Crystal & Symmetry & Functional & ν \\
\hline
KYbS$_{2}$ & R-3m & ML-r2SCAN+rVV10 & 0.240 \\
Bi(BF4)F & C2/c & ML-r2SCAN+U & 0.335 \\
Mo$_{3}$NiC & Cmcm & ML-r²SCAN & 0.312 \\
NaCdLu$_{2}$(PO$_{4}$)$_{3}$ & C2/c & ML-r²SCAN & 0.305 \\
AgSbS$_{3}$ & R-3 & ML-r2SCAN+rVV10 & 0.346 \\
NbAs$_{3}$(PO$_{4}$)$_{6}$ & P-1 & ML-r²SCAN & 0.193 \\
BaTl$_{2}$WO$_{5}$ & Immm & ML-r²SCAN & 0.332 \\
Mg7FeSe12S8O12 & P1 & ML-r²SCAN & 0.296 \\